Values estimated by a neural network for materials that may not exist

When Cs₄La₃Y₃Th₆Ge₁₀S₁₄ in P4mm, #99 is calculated with ML-DFT (PBEsol), the shear modulus is 29 GPa.